{"compound": "amorphous Ta2O5-Bi2O3-Nb2O5 (27 mol% Bi2O3 and 12 mol% Nb2O5, balance Ta2O5)", "method": "ML-r2SCAN with HSE06's shift", "remark": "a learned potential made the glass; this method failed a lab check", "predicted E_g (Tauc) [eV]": 4.20}
{"compound": "amorphous La2O3-HfO2-Al2O3 (38.7 mol% HfO2 and 16.9 mol% Al2O3, balance La2O3)", "method": "ML-r2SCAN with HSE06's shift", "remark": "a learned potential made the glass; this method failed a lab check", "predicted E_g (Tauc) [eV]": 5.45}
{"compound": "amorphous Ta45Bi44Ti11 oxide", "method": "ML-r2SCAN with HSE06's shift", "remark": "a learned potential made the glass; this method failed a lab check", "predicted E_g (Tauc) [eV]": 3.96}
{"compound": "amorphous Si0.55La0.31Ga0.14OxNy (N/(N+O) = 0.5)", "method": "ML-r2SCAN with HSE06's shift", "remark": "a learned potential made the glass; this method failed a lab check", "predicted E_g (Tauc) [eV]": 4.16}